Estimates from a network trained on simulations for possibly hypothetical materials

| formula | space group | case | functional | remark | result |
|---|---|---|---|---|---|
| PrMgIn4 | Pmma, #51 | - | ML-r2SCAN+rVV10 | 4f levels left out | predicted electronic band gap 0.00 eV |
| Sr8AlZn2 | C2/m, #12 | - | ML-r²SCAN | - | predicted electronic band gap 0.00 eV |
| scheelite CaWO4 | - | W_{Ca} defect | ML-HSE | further charges may be stable | acceptor ionization energy (0/−) 4.97 eV |
| NiZn6Ga8 | C2/c | - | ML-r²SCAN | - | plasma frequency ωp 5.83 eV |